# Estimates from a network trained on simulations for known or invented materials (not calculations)

When diffusion of interstitial Na in GaSr₃Na₃P₄ (P6₃mc) (ion charge: 2, path: the easiest) is calculated with ML-r²SCAN on a learned potential's paths, the migration barrier is 0.4 eV.
We ran ML-r²SCAN on a learned potential's paths on V_Ga migration in GaMnMoC (P6₃mc) (path: the easiest) and found that its migration barrier is 0.6 eV.
We ran ML-HSE06 on a learned potential's paths on diffusion of interstitial Te in LuLiTe₂ (P3m1) (path: the easiest) and found that its migration barrier is 0.3 eV.
We ran ML-HSE06 on a learned potential's paths on diffusion of interstitial Se in ZnMg₂TeSe₂ (P2₁2₁2₁) (path: the easiest) and found that its migration barrier is 0.5 eV.
We ran ML-HSE06 on a learned potential's paths on V_Cu migration in Cu₃O (Pm3̄m) (ion charge: 1, path: the easiest) and found that its migration barrier is 0.3 eV.
We ran ML-HSE06 on a learned potential's paths on Ca migration by the interstitial mechanism in Ca3AlAs3 (Pnma) (charge: 3, path: the easiest) and found that its migration barrier is 0.6 eV.
We ran ML-r²SCAN on a learned potential's paths on Nb migration by the interstitial mechanism in Nb3Sc (P42/n) (path: the easiest) and found that its migration barrier is 0.2 eV.
We ran ML-HSE06 on a learned potential's paths on Cs migration by the vacancy mechanism in CsHgF3 (Pm-3m) (charge: 1, path: the easiest) and found that its migration barrier is 1.2 eV.
We ran ML-r²SCAN+rVV10 on a learned potential's paths on V_La migration in Cd₃La (Cmcm) (path: the easiest) and found that its migration barrier is 1.3 eV.
We ran ML-HSE06 on a learned potential's paths on Bi migration by the vacancy mechanism in K4AgBiTe (R3m) (charge: 1, path: the easiest) and found that its migration barrier is 1.1 eV.
When V_S migration in Au₂ZnSiS₄ (I4̄) (ion charge: -2, path: the easiest) is calculated with ML-HSE06 on a learned potential's paths, the migration barrier is 0.8 eV.
When V_Cu migration in CuAsO₄ (I4̄) (ion charge: 3, path: the easiest) is calculated with ML-HSE06 on a learned potential's paths, the migration barrier is 1.7 eV.
When diffusion of interstitial Ag in silver indium oxide (AgInO₂) (R3̄m) (ion charge: 1, path: the easiest) is calculated with ML-r²SCAN on a learned potential's paths, the migration barrier is 0.0 eV.
When V_F migration in Mn₂Ba₂OS₂F₂ (I4/mmm) (ion charge: -1, path: the easiest) is calculated with ML-HSE06 on a learned potential's paths, the migration barrier is 0.5 eV.
When diffusion of interstitial Cd in cadmium tin arsenide (CdSnAs₂) (I4̄2d) (ion charge: 2, path: the easiest) is calculated with ML-r²SCAN+rVV10 on a learned potential's paths, the migration barrier is 0.4 eV.
We ran ML-HSE06 on a learned potential's paths on Lu migration by the vacancy mechanism in Lu6TeO12 (R-3) (charge: 3, path: the easiest) and found that its migration barrier is 2.7 eV.